Estimated by a model fitted to DFT

Fd-3m La2Hf2O7(110) on P21/m ZrSe3(001) | surrogate r²SCAN+rVV10 | work of separation 0.34 J m-2
titanium disilicide (010) [Cmcm] grown on tetragonal SmSF (001) | surrogate r²SCAN+rVV10 (remark: this method failed a lab check: work of separation) | work of separation 1.65 J m-2
iron (110) bonded to Sr-terminated SrVO3 (001) | surrogate r²SCAN+rVV10 (remark: this method has passed no lab check, and failed one on pairs that react) | work of separation 1.21 J m-2
cubic scandium trialuminide (110) grown on tetragonal tantalum phosphide (101) | surrogate r²SCAN+rVV10 | work of separation 2.61 J m-2
cubic scandium dodecaboride (111) grown on hexagonal scandium diboride (10-11) | surrogate r²SCAN+rVV10 | work of separation 4.39 J m-2
cubic NiMnSb (100) grown on hexagonal cadmium selenide (10-10) | surrogate r²SCAN+rVV10 (remark: this method failed a lab check: work of separation) | work of separation 1.4 J m-2
P63/mmc Nb2AlC(0001) on Pm-3m PrMg(111) | surrogate r²SCAN+rVV10 | work of separation 2.89 J m-2
P6/mmm FeSn(20-21) on I-42m Ag2ZnSnS4(103) | surrogate r²SCAN+rVV10 (remark: this method failed a lab check: work of separation) | work of separation 1.55 J m-2
tetragonal dimolybdenum boride (001) grown on bcc lithium (110) | surrogate r²SCAN+rVV10 | work of separation 2.29 J m-2
monoclinic hafnium tritelluride (001) grown on orthorhombic BaB2Se6 (001) | surrogate r²SCAN+rVV10 (remark: this method failed a lab check: work of separation) | work of separation 0.28 J m-2
MoSi2-type TaNi2 (110) grown on rhombohedral CaPdF6 (01-12) | surrogate r²SCAN+rVV10 (remark: this method failed a lab check: work of separation) | work of separation 3.65 J m-2
I-4 Zr3Te(100) on P-43m Cu3VSe4(100) | surrogate r²SCAN+rVV10 (remark: this method failed a lab check: work of separation) | work of separation 1.87 J m-2
orthorhombic hafnium monosilicide (001) grown on trigonal titanium ditelluride (0001) | surrogate r²SCAN+rVV10 | work of separation 1.15 J m-2
orthorhombic IrGe (101) grown on tantalum nitride (10-11) [P-6m2] | surrogate r²SCAN+rVV10 | work of separation 4.16 J m-2
trigonal Ti3O (0001) grown on orthorhombic titanium digermanide (010) | surrogate r²SCAN+rVV10 | work of separation 3.88 J m-2
orthorhombic molybdenum diphosphide (010) grown on orthorhombic scandium monogermanide (001) | surrogate r²SCAN+rVV10 | work of separation 1.7 J m-2